Estimates from a network trained on simulations for possibly hypothetical materials (not first-principles results):

When Fe5Si3 on ZnS(001) is calculated with ML-DFT-r2SCAN, the specific interfacial energy is 2.05 J m⁻².

We ran ML-DFT-r2SCAN on a Hf2Ni contact to BAs (110) and found that its specific interfacial energy is 0.12 J m⁻².

When LuB2 on c-BN(110) is calculated with ML-DFT-r2SCAN, the specific interfacial energy is 3.92 J m⁻².

We ran ML-DFT-r2SCAN on an Ag3Sn contact to ZnO (0001) and found that its specific interfacial energy is 0.91 J m⁻².

We ran ML-DFT-r2SCAN on a HfB2 contact to α-Ga2O3 (0001) and found that its specific interfacial energy is -2.09 J m⁻².

We ran ML-DFT-r2SCAN on a MoB contact to c-BN (110) and found that its specific interfacial energy is 4.44 J m⁻².

We ran ML-DFT-r2SCAN on an IrGa contact to In2AsP (001) and found that its specific interfacial energy is 0.68 J m⁻².

We ran ML-DFT-r2SCAN on NbIr3 on AlGaSb2(001) and found that its specific interfacial energy is 0.87 J m⁻².

We ran ML-DFT-r2SCAN on a CaBi2 contact to O-terminated diamond (110) and found that its specific interfacial energy is -0.63 J m⁻².

We ran ML-DFT-r2SCAN on a Nb3Rh contact to β-Ga2O3 (001) and found that its specific interfacial energy is -0.40 J m⁻².

We ran ML-DFT-r2SCAN on a Sc5Si3 contact to c-BN (001) and found that its specific interfacial energy is 2.57 J m⁻².

When ReB2 on GaAs(110) is calculated with ML-DFT-r2SCAN, the specific interfacial energy is 2.74 J m⁻².